Estimates, from a fitted model

# ML-estimated Debye temperature [K]
Ca3Cr2(SiS4)3 360
PdWH12O4N4 294
DyPbPd 210
CeYbSn3 198
SFe2 369
YTa4Si4 427
Dy3AlS6 295
CaPtP 291